These notes report only estimates from a machine-learned model of what the named methods would give, not calculations or measurements. Some random noise has been added.

Surrogate hybrid DFT (HSE06) binding energy E_b for neutral pair from neutral constituents (isolated defects minus complex) for Ag on B's site next to interstitial F in BN (F-43m): 1.8 eV.
For a system consisting of the complex formed by Li substituting for Si and the Pd interstitial in zincblende SiC, the surrogate hybrid DFT (HSE06) pair binding energy (neutral pair from neutral constituents, positive if bound) is 5.75 eV.
Checked the surrogate hybrid DFT (HSE06) binding energy (positive if they attract) (between neutral defects) for a N–Ga defect pair (N_i–Ga_Sc) in cubic Sc2O3 and got 1.0 eV.
Within the surrogate hybrid DFT (HSE06) approximation, the complex binding energy (neutral defects, > 0 is attractive) for a defect pair of a substitutional Cr impurity at the Ge site and the Fe interstitial (Cr_Ge–Fe_i) in quartz-type GeO2 takes the value 3.82 eV.
The binding energy (positive if they attract) (between neutral defects) for the S–Mn complex (S(i)–Mn(La)) in rhombohedral LaAlO3 (R-3c), according to surrogate hybrid DFT (HSE06), is 3.9 eV.
Within surrogate hybrid DFT (HSE06), the E_bind (positive = bound) for neutral defects for a vacancy–Sc defect pair (Va_N–Scᵢ) in boron nitride (F4̄3m, No. 216) comes to 7.3 eV.
In the surrogate hybrid DFT (HSE06) description of Ta_{Ga}–O_{i} in zinc blende gallium monophosphide (F-43m, no. 216), the complex binding energy for neutral pair from neutral constituents (energy released on pairing) is 2.8 eV.
Note that the surrogate hybrid DFT (HSE06) association energy (positive means attraction) for neutral defects for a complex of Mg-site Cu and O-site F in B1 MgO is 5.9 eV.
The surrogate hybrid DFT (HSE06) value of the binding energy of the complex for neutral defects (energy released on pairing) for a Li_C-Naᵢ pair in cubic diamond (carbon) is 8.17 eV.
According to surrogate hybrid DFT (HSE06), the binding energy (positive if they attract) (between neutral defects) for a vacancy of Ga next to Cu on Ga's site in wurtzite GaN (P63mc) equals 0.8 eV.
Surrogate hybrid DFT (HSE06) puts the binding energy of the complex (energy released on pairing) for neutral pair from neutral constituents for a nearest-neighbor Co_Ga–Sᵢ pair in InGaZnO₄ (P2/m, alloy with ordered site occupancy) at about 2.3 eV.
For the defect binding energy (pair and separate parts all uncharged, positive means bound) for the 1NN complex of O on the Se sublattice with one Co atom adsorbed on the sheet in 1L-MoSe2, the surrogate hybrid DFT (HSE06) value is 1.03 eV.
The surrogate hybrid DFT (HSE06) prediction for the neutral-pair binding energy (positive when the pair is more stable than its separate neutral parts) of a complex of a vacancy on the Mo sublattice and Br substituting for Se at nearest-neighbour separation in 1L-MoSe2 is 2.57 eV.
According to surrogate hybrid DFT (HSE06), the pair binding energy (neutral pair from neutral constituents, energy released on pairing) for Mn on Ga's site next to Sb on P's site in zinc-blende GaP (F-43m) equals about 0.1 eV.
The surrogate hybrid DFT (HSE06) result for the binding energy E_b (neutral pair from neutral constituents, energy released on pairing) of an In monovacancy paired with a substitutional Sb impurity at the P site in In1 P1 is 1.33 eV.
